Estimated by a model fitted to DFT

Task: estimate the ML-predicted r²SCAN+rVV10 result for R32 Ni3Se2(01-12) on Pnnm FeSe2(101) (remark: this method failed a lab check: work of separation).
Answer: work of separation per unit area 0.5 J/m^2

Task: estimate the ML-predicted r²SCAN+rVV10 result for P63/mmc Ti2InN(0001) on P63/mmc Na3As(0001) (remark: this method failed a lab check: work of separation).
Answer: work of separation per unit area 1.2 J/m^2

Task: estimate the ML-predicted r²SCAN+rVV10 result for monoclinic TaSb₂(001) on top of hexagonal Be(101̄0).
Answer: work of separation per unit area 2.9 J/m^2

Q: What does ML-predicted r²SCAN+rVV10 give for P4/mmm TiAlN2(110) [rock salt (100)] on R3m GeTe(11-20) (remark: this method failed a lab check: work of separation)?
A: The work of separation per unit area is 0.8 J/m^2.

Q: What does ML-predicted r²SCAN+rVV10 give for rhombohedral BiFeO₃(112̄0) on top of orthorhombic LaGaO₃(001)?
A: The work of separation per unit area is 2.9 J/m^2.

Task: estimate the ML-predicted r²SCAN+rVV10 result for the interface between Zn(0001) and Li₂CO₃(001) (remark: this method failed a lab check: a work of adhesion's change between two substrates).
Answer: interface separation energy 0.3 J/m^2

Q: What does ML-predicted r²SCAN+rVV10 give for tetragonal NbGa₃(112) on top of tetragonal ZrO₂(100) (remark: this method failed a lab check: work of separation)?
A: The work of separation per unit area is 1.3 J/m^2.

Task: estimate the ML-predicted r²SCAN+rVV10 result for P63/mmc Ti2GaN(0001) on R-3 CrI3(0001) (remark: this method failed a lab check: work of separation).
Answer: work of separation per unit area 1.8 J/m^2

Q: What does ML-predicted r²SCAN+rVV10 give for P63/mmc CrSb(10-10) on P63/mmc Tl(10-10)?
A: The work of separation per unit area is 1 J/m^2.

Task: estimate the ML-predicted r²SCAN+rVV10 result for monoclinic Ni₃Sn₄(001) on top of cubic Ti₂C(100).
Answer: work of separation per unit area 2.5 J/m^2

Q: What does ML-predicted r²SCAN+rVV10 give for orthorhombic Cu₂SnTe₃(010) on top of orthorhombic Rb₂PtS₂(001) (remark: this method failed a lab check: work of separation)?
A: The work of separation per unit area is 0.4 J/m^2.

Task: estimate the ML-predicted r²SCAN+rVV10 result for cubic ZnS(110) on top of tetragonal CaGeN₂(001).
Answer: work of separation per unit area 1.3 J/m^2

Task: estimate the ML-predicted r²SCAN+rVV10 result for the interface between Nb(110) and Ta₂O₅(100) (remark: this method failed a lab check: a work of adhesion's change between two substrates).
Answer: interface separation energy 2.2 J/m^2

Task: estimate the ML-predicted r²SCAN+rVV10 result for hexagonal Ta₄AlC₃(0001) on top of hexagonal NbGe₂(101̄0).
Answer: work of separation per unit area 3.9 J/m^2

Task: estimate the ML-predicted r²SCAN+rVV10 result for cubic SnF₃(110) on top of rhombohedral RbErS₂(101̄4).
Answer: work of separation per unit area 0.6 J/m^2

Q: What does ML-predicted r²SCAN+rVV10 give for trigonal MgI₂(011̄1) on top of hexagonal CdSe(0001)A?
A: The work of separation per unit area is 0.4 J/m^2.